CuGeAsAt (space group C2/m, #12), (001) surface by an ML model of the study of adsorption in HSE06 (starting from r²SCAN+rVV10's structures) -> COOH adsorption energy (HSE06) 0.12 eV
amorphous Al63Mg28Ti9 oxide by ML-DFT-HSE06 (remark: a learned potential made the glass) -> predicted E<sub>g</sub> including tail states 4.62 eV
RbGaH<sub>3</sub> (space group P-1, #2) by ML-DFT-r2SCAN -> electron effective mass m* 0.75 mₑ
Zn<sub>5</sub>GaNi<sub>6</sub>Pt<sub>9</sub> (space group Immm, #71) by ML-DFT-r2SCAN -> elastic shear modulus 76 GPa
Pd<sub>8</sub>AsTe<sub>2</sub> (space group C2/m, #12) by ML-DFT-r2SCAN -> ΔH<sub>f</sub> -0.29 eV/atom
BaMg5As4 (space group P-3m1), O on As's site by ML-DFT-HSE06 (remark: further charges may be stable) -> transition level ε(+/0) measured from the VBM 1.37 eV
amorphous Si46Mg35Y19 oxide by ML-r²SCAN+rVV10 (remark: a learned potential made the glass) -> material density 3.30 g/cm^3
Mn<sub>2</sub>Ge<sub>3</sub> (space group P-4c2, #116), interchange of one Ge atom and one Mn atom, charge: 0 by ML-DFT-r2SCAN -> antisite pair formation energy (nearby sites) 1.86 eV
NaLaS<sub>2</sub> (sodium lanthanum sulfide) (space group R-3m, #166) by ML-DFT-HSE06 -> electronic part of the relative permittivity (ε<sub>el</sub>) 4.61
WSe<sub>2</sub> monolayer on a HfSiS electrode by ML-r²SCAN+rVV10 with HSE06 band edges (remark: this method failed a lab check) -> Schottky barrier height for electrons 1.27 eV
Gd<sub>2</sub>MnTiO<sub>6</sub> (space group P1, #1) by ML-r²SCAN+U -> incompressibility 156 GPa
CaY<sub>4</sub>Si<sub>7</sub>W<sub>4</sub> (space group P1, #1) by ML-DFT-r2SCAN -> predicted band gap E<sub>g</sub> 0.00 eV
Y<sub>3</sub>GaO<sub>6</sub> (space group R-3, #148) by ML-DFT-HSE06 -> electronic part of the relative permittivity (ε<sub>el</sub>) 3.64
Sr<sub>21</sub>Mg<sub>17</sub>In<sub>28</sub>Ag<sub>5</sub> (space group P-1, #2) by ML-DFT-r2SCAN -> free-carrier plasma frequency 2.14 eV
Fe(SbO<sub>3</sub>)F (space group P2<sub>1</sub>/c, #14) by ML-DFT-HSE06 -> electronic part of the relative permittivity (ε<sub>el</sub>) 3.68
Ti<sub>3</sub>ZnIr<sub>4</sub> (space group P4/mmm, #123) by ML-DFT-r2SCAN -> ΔH<sub>f</sub> -0.83 eV/atom
In<sub>x</sub>Ga<sub>1−x</sub>As (x = 0.875)/In<sub>x</sub>Al<sub>1−x</sub>As (x = 0.375) heterostructure, strained to InP (110) by ML-HSE06 with spin–orbit coupling (remark: this method failed a lab check) -> VBO (In<sub>0.875</sub>Ga<sub>0.125</sub>As − In<sub>0.375</sub>Al<sub>0.625</sub>As) 0.43 eV
La<sub>3</sub>ScN<sub>4</sub> (space group P1, #1), (110) surface, from the bulk band edges by ML-DFT-HSE06 -> E<sub>vac</sub> − E<sub>VBM</sub> 2.81 eV
ErVHF<sub>3</sub> (space group I4/mmm, #139) by ML-DFT-r2SCAN -> elastic shear modulus 42.2 GPa
Sr<sub>2</sub>Al<sub>2</sub>SiO<sub>7</sub> (space group P2<sub>1</sub>, #4) by ML-DFT-r2SCAN -> average LTC at room temperature excluding isotope scattering, from r2SCAN Boltzmann transport calculations 4.2 W/m-K
SiSe<sub>2</sub> bilayer by ML-r²SCAN+rVV10 (remark: this method failed a lab check) -> work of separation W<sub>sep</sub> 0.248 J m⁻²
PbZrO<sub>3</sub>/LaSc<sub>x</sub>Y<sub>1−x</sub>O<sub>3</sub> (x = 0.75) heterostructure, strained to BaSn<sub>0.25</sub>Ge<sub>0.75</sub>O<sub>3</sub> (001) by an ML model of a dielectric-dependent hybrid with spin–orbit coupling (remark: this method failed a lab check) -> CBO (LaSc<sub>0.75</sub>Y<sub>0.25</sub>O<sub>3</sub> − PbZrO<sub>3</sub>) 2.24 eV
Nd<sub>3</sub>Ni<sub>2</sub>Ga<sub>3</sub> (space group Cmcm, #63) by ML-revTPSS (remark: 4f levels left out) -> predicted band gap E<sub>g</sub> 0.00 eV
Rb<sub>3</sub>GeTe<sub>3</sub> (space group C2/c, #15) by ML-r²SCAN+rVV10 -> incompressibility 16.0 GPa
Ag host with Zr solute at T = 600 K by ML-DFT-r2SCAN -> segregation free energy at grain boundaries (ΔF<sub>seg</sub>) -0.14 eV
Na3NbOSe3 (space group Cmc21) by ML-DFT-HSE06 -> electronic part of the relative permittivity (ε<sub>el</sub>) 4.11
ZnMg<sub>2</sub>O<sub>3</sub> (space group C2/m, #12), (001) surface, from the bulk band edges by ML-DFT-HSE06 -> E<sub>vac</sub> − E<sub>VBM</sub> 6.17 eV
Be<sub>2</sub>PN<sub>3</sub> (space group Imm2, #44) by ML-r²SCAN+rVV10 -> incompressibility 242 GPa
Nb(110) [Im-3m] on an In<sub>4</sub>Sn<sub>3</sub>O<sub>12</sub>(001) [P-1] substrate by ML-r²SCAN+rVV10 (remark: this method failed a lab check) -> W<sub>sep</sub> 3.89 J m⁻²
AlF<sub>3</sub> (aluminium fluoride) (space group Cmcm, #63) by ML-DFT-r2SCAN -> average LTC at room temperature excluding isotope scattering, from r2SCAN Boltzmann transport calculations 12.2 W/m-K
GaHfF<sub>6</sub>·4H<sub>2</sub>O (space group P2<sub>1</sub>/c, #14) by ML-r²SCAN+rVV10 -> elastic shear modulus 16.7 GPa
ZrCuGe (space group Pnma, #62), (001) surface by ML-DFT-r2SCAN -> E<sub>vac</sub> − E<sub>F</sub> 4.45 eV